crystal	space group	functional	result
Cs12Nb5Au3Se8S12	P-1	ML-r²SCAN	high-frequency dielectric constant ε_∞ (r2SCAN) 3.92
Zn2MoO5	No. 62	ML-HSE	optical permittivity ε_opt 3.72
olivine MgMnSiO4	-	ML-r2SCAN+U and HSE06	optical permittivity ε_opt 2.93
K3Cs(SeO4)2	No. 164	ML-r²SCAN	optical permittivity ε_opt 2.44
Sr4Dy2NbVO12	No. 4	ML-r²SCAN	high-frequency dielectric constant ε_∞ (r2SCAN) 4.60
CaMoTeO6	No. 18	ML-r²SCAN	high-frequency dielectric constant ε_∞ (r2SCAN) 4.13
Cu2Sn3MoCO14	No. 2	ML-HSE	optical permittivity ε_opt 4.13
Ba2BiNbO6	No. 12	ML-HSE	optical permittivity ε_opt 5.07
K3YNp2S6	No. 12	ML-r²SCAN	high-frequency dielectric constant ε_∞ (r2SCAN) 5.41
ZnMnSe2	No. 122	ML-r²SCAN	high-frequency dielectric constant ε_∞ (r2SCAN) 6.07
Sr2Nb2O7	No. 9	ML-r²SCAN	high-frequency dielectric constant ε_∞ (r2SCAN) 4.57
CdV2O4	No. 20	ML-HSE	optical permittivity ε_opt 5.21
CoP4O12	No. 4	ML-r2SCAN+U	optical permittivity ε_opt 3.88
Ba3U6Cu2MoS21O6	No. 141	ML-HSE	optical permittivity ε_opt 6.68
PmAlO3	No. 167	ML-r²SCAN	optical permittivity ε_opt 4.20
ZnSb2Se4	No. 12	ML-r²SCAN	high-frequency dielectric constant ε_∞ (r2SCAN) 12.1
C12H8N2O4Zn	No. 43	ML-r²SCAN	high-frequency dielectric constant ε_∞ (r2SCAN) 2.83
BiGa2AlS6	No. 15	ML-r²SCAN	high-frequency dielectric constant ε_∞ (r2SCAN) 6.06
Ba3TeO6	P3m1	ML-r²SCAN	high-frequency dielectric constant ε_∞ (r2SCAN) 3.62
MnNb2O6	P42/mnm	ML-HSE	optical permittivity ε_opt 5.43
CaHgSrF6	P-6	ML-r²SCAN	high-frequency dielectric constant ε_∞ (r2SCAN) 2.66
CdTi2O5	No. 63	ML-HSE06, on the structure from r2SCAN	high-frequency dielectric constant (HSE06) 4.35
Zr2(CN2)N2	No. 194	ML-r²SCAN	high-frequency dielectric constant ε_∞ (r2SCAN) 6.19
Ra2ZnTeO6	No. 166	ML-r²SCAN	optical permittivity ε_opt 4.01
SiSO4	No. 1	ML-HSE	optical permittivity ε_opt 2.34
InNb3O9	P21	ML-r²SCAN	optical permittivity ε_opt 5.25
SrSn2O3	No. 62	ML-HSE	optical permittivity ε_opt 5.00
AgInSiS4	I-4	ML-HSE	optical permittivity ε_opt 5.19
K2O2	Immm	ML-HSE	optical permittivity ε_opt 2.28
LiCuF4	No. 14	ML-PBEsol+U	optical permittivity ε_opt 3.44
BaSrCo4Ge4O16	No. 26	ML-HSE	optical permittivity ε_opt 3.95
LiCdAlO3	No. 2	ML-r²SCAN	optical permittivity ε_opt 3.25